Properties predicted by machine learning for known or invented materials (not simulated directly):

With ML-r2SCAN, we obtain for Ca₂Hf₃O₈ (C2/m, monoclinic) (remark: without LO-TO splitting) a top optical phonon of 671 cm⁻¹. With ML-r2SCAN, we obtain for La in Pt at 550 K a free energy of segregation to grain boundaries of -1.41 eV. With ML-r2SCAN, we obtain for ZrTiSbAs(202̄1) surface (P6̄m2, hexagonal) a surface energy of 1.26 J/m². With ML-r2SCAN+rVV10, we obtain for BL BiTeO₄(ONa) (remark: this method failed a lab check) a work of separation of 0.486 J/m². With ML-r2SCAN+U, we obtain for RhLaF6 (Cmce) a shear modulus of 28.5 GPa. With ML-r2SCAN, we obtain for ScTiSbO₆(112̄1) surface (P321, trigonal) (from the bulk band edges) an ionization potential of 7.77 eV. With ML-r2SCAN+rVV10, we obtain for NaYS₂ (101̄4) with an Au (111) overlayer, lattice match 2 (remark: this method failed a lab check) a work of separation of 0.85 J/m². Calculations on NaLi₂AsS₄ (I4̄2m, tetragonal) (temperature: 300 K) with ML-r2SCAN yield an isotopically pure lattice thermal conductivity of 1.52 W/(m K). Calculations on the (11-20) surface of Ba3SO6 (R-3) with ML-r2SCAN+rVV10 yield an ionization potential of 3.85 eV. With an ML model of a dielectric-dependent hybrid+SOC, we obtain for YAl0.25In0.75O3/SrHf0.5Ti0.5O3 on SrTiO3(001) (remark: this method failed a lab check) an electron barrier from the first layer into the second of -0.97 eV. Calculations on SrZnGe₂(110) surface (Pnma, orthorhombic) with ML-r2SCAN+rVV10 yield a work function of 3.59 eV. Calculations on TaRuIrPt (Pmmm, orthorhombic) with ML-r2SCAN yield a plasma frequency of 5.34 eV.